ML-DD-RSH-CAM predicts that Sn_Po in polonium(IV) oxide (P4_12_12, no. 92) (remark: further charges may be stable) has a (-1/0) defect level above the top of the valence band of 2.99 eV.
ML-r2SCAN+rVV10 with HSE06 band edges predicts that Li on Zn's site in MgZn2Te3 (Cc) (remark: further charges may be stable) has a (-1/0) defect level above the top of the valence band of 0.11 eV.
ML-r2SCAN with HSE06 band edges predicts that Co_Ga in ordered Ga0.5Al0.5As (R3m, no. 160) (remark: further charges may be stable) has a (-1/0) defect level above the top of the valence band of 0.34 eV.
ML-HSE06 predicts that Al_Si in carborundum (P6_3mc, no. 186) (remark: further charges may be stable) has a (-1/0) defect level above the top of the valence band of 0.28 eV.
ML-r2SCAN with HSE06 band edges predicts that Zr_Sc in Li2ScIO6 (R3, no. 146) (remark: further charges may be stable) has a (-1/0) defect level above the top of the valence band of 3.56 eV.
ML-r2SCAN with HSE06 band edges gives Li on Mg's site in Mg2ZnP2 (P3m1) (remark: further charges may be stable) a (-1/0) defect level above the top of the valence band of 0.00 eV.
ML-r2SCAN+rVV10 with HSE06 band edges predicts that Se vacancy in Ag2BeSiSe3S (Cm) (remark: further charges may be stable) has a (-1/0) defect level above the top of the valence band of 1.41 eV.
ML-HSE06 gives Va_Fe in FeSi64 (P-43m, no. 215) (remark: further charges may be stable) a (-1/0) defect level above the top of the valence band of 0.52 eV.
ML-HSE06 predicts that Te_P in ZnAlPSe (R3m, no. 160) (remark: further charges may be stable) has a (-1/0) defect level above the top of the valence band of 2.91 eV.
ML-HSE06 gives Va_Mg in magnesium germanium nitride (I-42d, no. 122) (remark: further charges may be stable) a (-1/0) defect level above the top of the valence band of 1.37 eV.
ML-r2SCAN+rVV10 with HSE06 band edges predicts that Li_Mg in ordered Mg0.25Cd0.75Te (I-42m, no. 121) (remark: further charges may be stable) has a (-1/0) defect level above the top of the valence band of 0.11 eV.
ML-HSE06 gives Te on In's site in In2Te2S (I41md) (remark: further charges may be stable) a (-1/0) defect level above the top of the valence band of 0.93 eV.
ML-HSE06 predicts that Cs vacancy in CsY2Ag3Te5 (Cmcm) (remark: further charges may be stable) has a (-1/0) defect level above the top of the valence band of 0.00 eV.
ML-r2SCAN with HSE06 band edges predicts that Ag vacancy in La3AgGeS7 (P63) (remark: further charges may be stable) has a (-1/0) defect level above the top of the valence band of 0.62 eV.
ML-HSE06 gives substitutional vanadium on the gallium site in ordered AgGa0.5Al0.5Te2 (I-4, no. 82) (remark: further charges may be stable) a (-1/0) defect level above the top of the valence band of 1.04 eV.
ML-HSE06 predicts that P_Li in LiAmPF8 (P-1, no. 2) (remark: further charges may be stable) has a (-1/0) defect level above the top of the valence band of 2.92 eV.
ML-DD-RSH-CAM gives Li_Sr in ordered Ba0.5Sr0.5DyTaO5 (R3m, no. 160) (remark: further charges may be stable; 4f levels left out) a (-1/0) defect level above the top of the valence band of 1.77 eV.
ML-HSE06 predicts that W on Ta's site in SrBi2Ta2O9 (Cmc21) (remark: further charges may be stable) has a (-1/0) defect level above the top of the valence band of 3.78 eV.
ML-r2SCAN with HSE06 band edges predicts that interstitial P in InCoP2 (P-4m2) (remark: further charges may be stable) has a (-1/0) defect level above the top of the valence band of 0.86 eV.
ML-r2SCAN with HSE06 band edges predicts that F on O's site in Cs3(CO3)Cl (Pnma) (remark: further charges may be stable) has a (-1/0) defect level above the top of the valence band of 3.42 eV.
ML-HSE06 predicts that S_Ge in Na2GeS3 (Imm2, no. 44) (remark: further charges may be stable) has a (-1/0) defect level above the top of the valence band of 1.69 eV.
ML-HSE06 gives F_O in HgSc2SiO6 (P-1, no. 2) (remark: further charges may be stable) a (-1/0) defect level above the top of the valence band of 3.49 eV.
ML-HSE06 gives Ti_Ge in BGO (bismuth orthogermanate) (remark: further charges may be stable) a (-1/0) defect level above the top of the valence band of 4.01 eV.
ML-HSE06 gives N on O's site in Li6La2Al6Ti2O19 (R-3) (remark: further charges may be stable) a (-1/0) defect level above the top of the valence band of 1.82 eV.
ML-HSE06 gives P_Si in Cu2ZnSiTe4 (I-42m, no. 121) (remark: further charges may be stable) a (-1/0) defect level above the top of the valence band of 0.81 eV.
ML-r2SCAN with HSE06 band edges gives F_i in Ca(AsF6)F (P-1, no. 2) (remark: further charges may be stable) a (-1/0) defect level above the top of the valence band of 2.67 eV.
ML-r2SCAN with HSE06 band edges predicts that N on Ge's site in GeSi3 (P-4m2) (remark: further charges may be stable) has a (-1/0) defect level above the top of the valence band of 0.77 eV.
ML-r2SCAN+rVV10 with HSE06 band edges predicts that Sb_i in Sr20Sb6As4O5 (P6_3cm, no. 185) (remark: further charges may be stable) has a (-1/0) defect level above the top of the valence band of 0.67 eV.
ML-DD-RSH-CAM gives N_O in ZnY2Si3O10 (P-1, no. 2) (remark: further charges may be stable) a (-1/0) defect level above the top of the valence band of 4.25 eV.
ML-r2SCAN with HSE06 band edges predicts that N_i in C7BN8 (Cm, no. 8) (remark: further charges may be stable) has a (-1/0) defect level above the top of the valence band of 1.85 eV.
ML-r2SCAN+rVV10 with HSE06 band edges predicts that P on S's site in SrCa7Sb8S16F8 (P1) (remark: further charges may be stable) has a (-1/0) defect level above the top of the valence band of 0.38 eV.
ML-HSE06 predicts that Li_Cd in Cd2ZnTe2Se (Cmc2_1, no. 36) (remark: further charges may be stable) has a (-1/0) defect level above the top of the valence band of 0.04 eV.